Surrogate-model predictions

Crystal  Theory  Remark  Work of separation W_sep [J/m²]
HoTl (100) (Pm-3m) on Ti5Si3 (0001) (P6_3/mcm)  ML-r2SCAN+rVV10  -  3.09
film of Zr (0001) on matlockite-type LaOCl (001)  ML-r2SCAN+rVV10  this method failed a lab check: a work of adhesion's change between two substrates  0.9
BiInO3 (100) (Pna2_1) on CsPbBr3 (110) (Pm-3m)  ML-r2SCAN+rVV10  -  0.68
OsSi (110) (P2_13) on AgScO2 (01-12) (R-3m)  ML-r2SCAN+rVV10  -  1.65